# Surrogate-model predictions for materials that may not exist (not first-principles results)

Within ML-r2SCAN, quasi-harmonic to first order, trigonal FeMgSrPS (P-3m1) is found to have a r²SCAN orientation-averaged coefficient of linear thermal expansion at 300 K of 13 ppm/°C. Within ML-HSE06+SOC, GaAs0.4375Sb0.5625/ZnSe0.5Te0.5 on GaAs(110) (remark: this method failed a lab check) is found to have a valence band offset (GaAs0.4375Sb0.5625 relative to ZnSe0.5Te0.5) of 1.0 eV. triclinic Ag21Sb9PtS18O14 (P-1) was studied in ML-r2SCAN+rVV10, where its estimated bandgap equals 0.7 eV. Within ML-r2SCAN and r2SCAN+rVV10, orthorhombic MgGdCsS3 (Cmcm) is found to have a static dielectric constant ε0 of 10. Within ML-r2SCAN+rVV10 with HSE06 band edges, monolayer PdS2 on ZrSiSe (remark: this method failed a lab check) is found to have an n-type barrier height of 0.9 eV. Within ML-DFT-HSE06, monoclinic RhCs4O5 (P2_1/m) is found to have a clamped-ion dielectric permittivity ε(∞) of 3.9. Within ML-r2SCAN+rVV10 with HSE06 band edges, Cu3Au(111) on YVO4(100) (zircon structure) is found to have an n-type barrier height of 0.4 eV. Within ML-r2SCAN+U, orthorhombic Cd2BiBP2O10 (Cmm2) (remark: without LO-TO splitting) is found to have a top zone-centre optical mode of 1202 1/cm. Within ML-r2SCAN+D3, melt-quenched amorphous Ge37Si15Se40S8 (remark: a learned potential made the glass) is found to have an energy of formation of -0.2 eV/atom. Within ML-r2SCAN+rVV10 with HSE06 band edges, Ag (001)/MgF2 (101) is found to have an n-type barrier height of 2.9 eV. Al (111)/polar orthorhombic hafnia-type ZrO2 (210) was studied in ML-r2SCAN+rVV10 (remark: this method failed a lab check), where its ideal work of separation equals 1.2 J/m2. Within ML-DFT-HSE06, trigonal ordered Rb1.5K0.5BeH4 (P-3m1) is found to have an estimated bandgap of 5.5 eV. monoclinic MgY2SiO6 (P2_1/c) was studied in ML-DFT-r2SCAN, where its shear modulus G equals 110 GPa. melt-quenched amorphous Sr0.51Nb0.49O0.904N0.554 was studied in ML-r2SCAN+rVV10 (remark: a learned potential made the glass), where its Young's modulus E equals 68 GPa. Within ML-HSE06+SOC, the GaAs/In0.4375Al0.5625As0.4375P0.5625 heterojunction, coherently strained to (110)-oriented GaAs (remark: this method failed a lab check) is found to have a valence band offset (GaAs relative to In0.4375Al0.5625As0.4375P0.5625) of 0.5 eV. Co(0001) on SiC(11−20) (4H structure) was studied in ML-r2SCAN+rVV10 with HSE06 band edges, where its n-type barrier height equals 1.5 eV. Ni on Ge's site in Ge(SeO3)2 (Pa-3) (in the growth that favours it most) was studied in ML-r2SCAN with HSE06 band edges (remark: further charges may be stable), where its defect formation energy E^f for a mid-gap Fermi level equals 1.0 eV. Within ML-DFT-r2SCAN, melt-quenched amorphous Si0.78Ba0.22O0.596N0.79 (remark: a learned potential made the glass) is found to have an ε(0) of 9. Within ML-DFT-HSE06, monoclinic TaGe5O16 (P2) is found to have an estimated bandgap of 3.0 eV. orthorhombic Mg3Se2S (Cmc2_1) was studied in ML-HSE06+D3, where its estimated bandgap equals 4.0 eV. melt-quenched amorphous Ge7Sb31S62 was studied in ML-r2SCAN+rVV10 (remark: a learned potential made the glass), where its formation energy E_f equals -0.2 eV/atom. Within ML-DFT-r2SCAN, Rb10CrAs14O4I2 (P1) is found to have a high-frequency dielectric constant ε∞ (r2SCAN) of 4.0. Within ML-r2SCAN+rVV10 with HSE06 band edges, R-3c TeO3 (01-12)/Fm-3m PbPo (100) is found to have a valence band offset (TeO3 relative to PbPo) of -3.1 eV. melt-quenched amorphous Sb26Te25Se49 was studied in ML-r2SCAN+D3 (remark: a learned potential made the glass), where its energy of formation equals -0.1 eV/atom. Within ML-DFT-r2SCAN, Zr6Ga2C (P21/c) is found to have a formation energy from the elements of -0.5 eV/atom. Within ML-DFT-r2SCAN, melt-quenched amorphous Al0.95Zr0.05O0.61N0.61 (remark: a learned potential made the glass) is found to have an ε(0) of 10. CaPtO3 (Cmcm) was studied in ML-r2SCAN, averaged at 300 K, over all directions, where its ⟨mh*⟩ equals 2.5 m0. Within ML-DFT-r2SCAN, monoclinic Sc2Mg3Hf3SrO13 (P2_1/c) is found to have an electron effective mass m* of 3 m0. Within ML-r2SCAN+rVV10, melt-quenched amorphous (HfO2)0.63(Ta2O5)0.308(La2O3)0.062 (remark: a learned potential made the glass) is found to have a density of 8.4 g/cm³. Within ML-r2SCAN+rVV10, quasi-harmonic to first order, hexagonal Ti2Ge (P-62m) is found to have a r²SCAN orientation-averaged coefficient of linear thermal expansion at 300 K of 8 ppm/°C. Within ML-DFT-HSE06, the (100) monoclinic Ti2MgO5 surface (C2/c) (from the bulk band edges) is found to have an E_vac − E_VBM of 8.0 eV. cubic Au6W3Al2Sc14Zr18 (F-43m) was studied in ML-DFT-r2SCAN, where its formation energy from the elements equals -0.3 eV/atom.